* CaGa2Se4 (space group Fddd): ML-DFT (r2SCAN) high-frequency relative permittivity 6.16
* Si–Y–Ta–O glass (30 at.% Si, 1.7 at.% Y, 1.7 at.% Ta and 66.7 at.% O): ML-DFT (r2SCAN) (remark: a learned potential made the glass) formation energy per atom (ΔE_f) -2.96 eV atom⁻¹